A fitted model's guesses for materials that may not exist (not simulated directly).

[ML-r²SCAN] B2 O3 (P31c): F_vib(100 K) = 136.3 meV per atom
[ML-r²SCAN] Mg4PtCu (I422): F_vib(100 K) = 30.1 meV per atom
[ML-r2SCAN+U] Al1 In1 Mo1 O6 (P42nm): F_vib(100 K) = 73.4 meV per atom
[ML-r2SCAN+rVV10] Ag3 Nb1 S1 Se2 Te1 (Pna21): F_vib(100 K) = 17.3 meV per atom
[ML-r2SCAN+rVV10] I3 Nb1 O1 (Cmcm): F_vib(100 K) = 23.6 meV per atom
[ML-r2SCAN+rVV10] Ga2 Mg1 S2 Te2 (R-3m): F_vib(100 K) = 28.1 meV per atom
[ML-r²SCAN] CsO3 (I4/mcm): F_vib(100 K) = 46.9 meV per atom
[ML-r2SCAN+rVV10] CsRbH6C4S6 (P21/c): F_vib(100 K) = 136.3 meV per atom
[ML-r2SCAN+rVV10] Ag1 Ge1 In1 S4 (I-4): F_vib(100 K) = 31.7 meV per atom
[ML-r2SCAN+rVV10] NaSrSb (Pnma): F_vib(100 K) = 14.1 meV per atom
[ML-r²SCAN] Co2 Pd1 Rh1 (I4mm): F_vib(100 K) = 28.3 meV per atom
[ML-r2SCAN+rVV10] CuCdSe2 (P-3m1): F_vib(100 K) = 14.2 meV per atom
[ML-r²SCAN] B1 Hg1 O4 Rh1 (Pm): F_vib(100 K) = 84.3 meV per atom
[ML-r2SCAN+U+rVV10] Cl3 Co1 Fr1 (P63/mmc): F_vib(100 K) = 18.5 meV per atom
[ML-r²SCAN] Co1 Cu1 Mg2 Se4 (I-4): F_vib(100 K) = 26.4 meV per atom
[ML-r²SCAN] Lu2 O6 S1 (C2/c): F_vib(100 K) = 79.9 meV per atom
[ML-r²SCAN] filled skutterudite LaRu4Sb12: F_vib(100 K) = 20.0 meV per atom
[ML-r²SCAN] Ge1 Li1 P4 Tl1 Zn1 (I-4): F_vib(100 K) = 37.9 meV per atom
[ML-r²SCAN] Ca1 F1 P1 Sr1 (P4/nmm): F_vib(100 K) = 31.5 meV per atom
[ML-r2SCAN+U] Mg1 O6 Te1 Zr1 (P-31c): F_vib(100 K) = 70.7 meV per atom
[ML-r2SCAN+rVV10] As (P3121): F_vib(100 K) = 23.7 meV per atom
[ML-r²SCAN] Te1 V1 (P4/mmm): F_vib(100 K) = 22.5 meV per atom
[ML-r²SCAN] YNO4 (P2/c): F_vib(100 K) = 94.8 meV per atom
[ML-r²SCAN] ZnBi8Pd7 (Imm2): F_vib(100 K) = 7.1 meV per atom
[ML-r2SCAN+U] Ca1 F12 Ni2 Ra2 Zn1 (Pc): F_vib(100 K) = 40.9 meV per atom
[ML-r2SCAN+U] Ba1 Co1 F5 (C2/c): F_vib(100 K) = 40.7 meV per atom
[ML-r²SCAN] MgP2O6 (Pbcn): F_vib(100 K) = 100.3 meV per atom
[ML-r²SCAN] Na3FeO3 (P21/c): F_vib(100 K) = 52.0 meV per atom
[ML-r²SCAN] F6 Sn1 Zr1 (R-3): F_vib(100 K) = 37.5 meV per atom
[ML-r²SCAN] Am4 H1 O16 Pt4 V1 (P2): F_vib(100 K) = 69.4 meV per atom
[ML-r²SCAN] S6 Sb1 Y3 (Cmc21): F_vib(100 K) = 30.3 meV per atom
[ML-r²SCAN] Ca3Mg2Co5H20 (Pmmn): F_vib(100 K) = 151.7 meV per atom